Estimates, from a fitted model

ML-estimated Debye θ [K]
Ce3Si6Ir4: 307
SmMgSr3O6: 424
ZrZnNi2Bi2: 249
BeGeP2: 554
In2La2CaSi2O11: 447
CaGe2B2O8: 563
Yb2As2Ir: 204
Al0.9F0.1: 459
BiRuTi: 242
ZnNaRb15Ge3P10: 185
ZrPAu2 (Fm-3m): 196
Cr2OC: 639
GaVNbMnHf: 336
Hf2Pd17: 281
Pt2Rh3: 381
MnH2 (manganese dihydride): 528
NiB6: 937
Cu2Cd3O: 230
LuPd4Au: 247
Pt5As2: 202
CaMn0.7Fe0.3Ge: 320
ZnB3Mg4: 586
Co3Ce2Si5 (P4/mnc): 432
Cr1.87Fe0.13GeC: 499
CoIF2O2: 273
NiY2ZnTe5: 201
Hf3O2Al2N3: 505
CaFe2S2O: 325
LiN: 576
AlScGe: 445
TaAl0.6Si0.4Ni2: 301
SrCu2: 222